{"compound": "TiCo2Pt9", "space_group": "P4/mmm", "method": "ML-r²SCAN", "interband imaginary permittivity ε″ at 0.75 eV": 59}
{"compound": "Hf3ZrO", "space_group": "Cmcm", "method": "ML-r²SCAN", "interband imaginary permittivity ε″ at 0.75 eV": 35.9}
{"compound": "Ca2In5Ga", "space_group": "Cmcm", "method": "ML-r²SCAN", "interband imaginary permittivity ε″ at 0.75 eV": 55}
{"compound": "SnHfNIr", "space_group": "F-43m", "method": "ML-r²SCAN", "interband imaginary permittivity ε″ at 0.75 eV": 24.3}
{"compound": "C3GaAl2", "space_group": "P4/mmm", "method": "ML-r²SCAN", "interband imaginary permittivity ε″ at 0.75 eV": 12.1}
{"compound": "O3Ni3Sn4", "space_group": "I-43d", "method": "ML-r²SCAN", "interband imaginary permittivity ε″ at 0.75 eV": 26.5}
{"compound": "Y6SnAl2", "space_group": "Immm", "method": "ML-r²SCAN", "interband imaginary permittivity ε″ at 0.75 eV": 39.6}
{"compound": "Ba2W4In3Ge", "space_group": "P-4m2", "method": "ML-r²SCAN", "interband imaginary permittivity ε″ at 0.75 eV": 29.6}